Output of a DFT surrogate for possibly hypothetical materials

At the ML-r2SCAN + SOC level, CaTi2O5 (calcium titanium oxide) (space group Cmcm) shows a spin-splitting parameter α of the conduction band of 0.0000 eV Å.
According to ML-DFT-r2SCAN, Sr(BrO3)2 (space group Fdd2) has a maximum shear piezoelectric coefficient d of 14.5 pC/N.
According to ML-DFT-r2SCAN, BaSr7Mg5 intermetallic (space group I-4m2) has a maximum plasma frequency of 2.27 eV.
At the ML-r2SCAN+rVV10 shifted to the HSE06 gap level, Ca3As2 (space group P-3m1) shows a direct absorption edge (α = 10 μm⁻¹) of 2.64 eV.
According to ML-r2SCAN + SOC, Sr2GeTe2S2 (space group Ama2) has a magnitude of the valence-band spin splitting of 1.76 meV.
At the ML-r2SCAN+U level, CaNi2F6 (space group P-31m) shows an electron effective mass in the ab plane of 14.2 m_e.
At the ML-r2SCAN+rVV10 level, ordered Ca2Zn2Sb2Se0.5S0.5 (space group Pna21) shows a Debye temperature (ΘD) of 285 K.
At the ML-DFT-r2SCAN level, Zr4Rh5Ir intermetallic (space group C2/m) shows a volume-normalised absorption cross-section of a small spherical particle in water over 400–700 nm of 10.8 μm²/μm³.
At the ML-r2SCAN+rVV10 level, SrLa5In2N2 (strontium lanthanum indium nitride) (space group C2/m) shows an absorptive part ε2 of the interband dielectric function averaged from 800 to 2500 nm of 25.9.
At the ML-DFT-r2SCAN level, Ce2ThZr3Zn6N12 (space group P2/m) shows a valence band DOS mass of 1.30 m_e.
At the ML-r2SCAN+rVV10 shifted to the HSE06 gap level, InGa2As3 (indium gallium arsenide) (space group I-4m2) shows a coefficient of direct absorption for 589 nm light of 8.0 per μm.
At the ML-DFT-r2SCAN level, Np2Zr3P8 (neptunium zirconium phosphide) (space group C2/m) shows an intensity reflection coefficient at 450 nm of 43.8 %.